Machine-learning estimates, not calculations

* P-4m2 InGaP2(112) [zincblende (110)] on I-42d CuInS2(110): estimated r2SCAN+rVV10 work of interfacial separation 1.55 J/m²
* BaAg5(0001) [P6/mmm]/ZrO2(210) [Pca21] interface: estimated r2SCAN+rVV10 (remark: this method failed a lab check: work of separation) work of interfacial separation 1.4 J/m²
* Au(111) [Fm-3m]/AgInTe2(110) [I-42d] interface: estimated r2SCAN+rVV10 (remark: this method failed a lab check: work of separation) work of interfacial separation 1.01 J/m²
* InSe(0001) [P63/mmc]/RbLuO2(0001) [R-3m] interface: estimated r2SCAN+rVV10 work of interfacial separation 0.29 J/m²
* CuAu(101) [P4/mmm]/ScNiSb(110) [F-43m] interface: estimated r2SCAN+rVV10 (remark: this method failed a lab check: work of separation) work of interfacial separation 2.49 J/m²
* YZn(100) [Pm-3m]/W2C(111) [Pbcn] interface: estimated r2SCAN+rVV10 work of interfacial separation 3.87 J/m²
* Pt2B(0001) [P63/mmc]/YSi(010) [Cmcm] interface: estimated r2SCAN+rVV10 work of interfacial separation 3.23 J/m²
* Cu(100) [Fm-3m]/HfO2(111) [Fm-3m] interface: estimated r2SCAN+rVV10 (remark: this method failed a lab check: work of separation) work of interfacial separation 0.97 J/m²